amorphous SiO2/HfO2 with an oxide layer of Y, at 3.6×10¹⁴ cations/cm² by ML-r2SCAN meta-GGA (remark: a learned potential made the glass; this method failed a lab check; the HfO2 is largely crystalline) → ΔVth -0.389 V
Na4Cu6ZnP16 (I-43m), (111) surface by ML-r2SCAN meta-GGA → surface energy σ 0.66 J/m2
KSnS3 (P-1) by ML-r²SCAN+rVV10 → formation enthalpy -0.81 eV per atom
melt-quenched amorphous GeOxNy (O:N = 72:28) by ML-r²SCAN+rVV10 (remark: a learned potential made the glass) → Young's modulus 74 GPa
Hf₃Pa₃Fe₁₆Pd₆(100) (No. 12) by ML-r2SCAN meta-GGA → nitrogen adsorption energy calculated with the r²SCAN functional -2.06 eV
Zr2AgIn (P4/mmm), neutral In vacancy, In-rich by ML-r2SCAN meta-GGA → E_form 2.85 eV
LaMg3Ag4 (P4/mmm) by ML-r2SCAN meta-GGA → formation enthalpy -0.20 eV per atom
BaSr₂Sn₃O₉ (No. 5) by ML-r²SCAN+U → me* 0.29 m_0
MoSi₂(101)/AgGaTe₂(110) stack by ML-r²SCAN+rVV10 with HSE06 band edges (remark: this method failed a lab check) → electron Schottky barrier 0.20 eV
HoMg2Rh9 (R-3m), (11-20) surface by ML-r2SCAN meta-GGA → work function Φ 4.33 eV
melt-quenched amorphous As₃₆Ga₁₄Se₃₉Si₁₁ by ML-r²SCAN+D3 (remark: a learned potential made the glass) → ΔEf -0.22 eV per atom
Tl(0001)/SrF₂(110) (fluorite type) interface by ML-r²SCAN+rVV10 (remark: this method failed a lab check) → work of separation 0.34 J/m2
Pd₃Se₄S₂ (No. 156) by ML-HSE06 hybrid DFT → estimated bandgap 0.00 eV
a-Zr₀.₉Sn₀.₁O₁.₂₂N₀.₅₂ on 1L-MoS₂ by ML-r²SCAN with hybrid band edges (remark: a learned potential made the glass; this method failed a lab check) → conduction band discontinuity (barrier for electrons) 1.31 eV
I41/amd HfSiO4(100) on Pmn21 Cu2CdSiS4(010) by ML-r²SCAN+rVV10 (remark: this method failed a lab check) → work of separation 0.58 J/m2
melt-quenched amorphous H₂₃Ir₄₄Si₃₃ (ρ = 1.964 g/cm³) by ML-r²SCAN+rVV10 (remark: a learned potential made the glass) → Young's modulus 119 GPa
AgBr (No. 186) by ML-r²SCAN+rVV10 → effective mass of holes 1.50 m_0
LaIrO5 (P-1), neutral Ir vacancy, Ir-rich by ML-r2SCAN meta-GGA → E_form 5.72 eV
a-Bi₂₁Ca₃₉Na₄₀ by ML-r2SCAN meta-GGA (remark: a learned potential made the glass) → energy of formation -0.30 eV per atom
LaPt₅/F-terminated diamond(111) interface by ML-r²SCAN with HSE06 band edges (remark: this method failed a lab check) → electron Schottky barrier 0.67 eV
Lu₃YN₄ (No. 221) by ML-r2SCAN meta-GGA → effective mass of holes 0.42 m_0
melt-quenched amorphous ZrSiOxNy (Zr:Si = 88:12, O:N = 50:50) by ML-r²SCAN+rVV10 (remark: a learned potential made the glass) → Young's modulus 150 GPa
NaBaP₃O₉·3H₂O (No. 2) by ML-r2SCAN meta-GGA → modulus of elasticity in shear 15.9 GPa
Na₃AlO₃(101̄0) (No. 176) by ML-r2SCAN meta-GGA → IP 3.99 eV